ML-r²SCAN+rVV10 gives the (10-10) facet of Cr4VTe8 (space group P-3m1, no. 164) a surface energy of 0.67 J/m².
ML-HSE06 hybrid DFT predicts that Ho2(UO4)3 (space group Pbcn, no. 60) (remark: 4f levels left out) has a predicted band-gap energy of 3.81 eV.
ML-HSE06 hybrid DFT predicts that a missing As atom in ZnSnAsP (space group I212121, no. 24) (remark: further charges may be stable) has a (0/-1) level relative to the valence band maximum of 0.70 eV.
ML-r2SCAN meta-GGA gives C18H14BrN (space group P1, no. 1) an electron effective mass m* of 6.0 m0.
ML-r²SCAN with HSE06's shift predicts that Ag–Te–Se glass (48 at.% Ag, 36 at.% Te and 16 at.% Se) (remark: a learned potential made the glass; this method failed a lab check) has a predicted band gap energy by the Tauc method of 0.75 eV.
ML-r²SCAN+U gives Al4Si3O12 (space group I-42d, no. 122) (absolute temperature 300 K) an isotopically pure lattice thermal conductivity of 19.8 W m⁻¹ K⁻¹.
ML-r2SCAN meta-GGA predicts that Ru4PdPt2 (space group R-3m) has a ħω_p of 6.53 eV.
ML-r²SCAN+rVV10 gives Pb2LaCl2F5 (space group I4/mmm, no. 139) a predicted band-gap energy of 4.30 eV.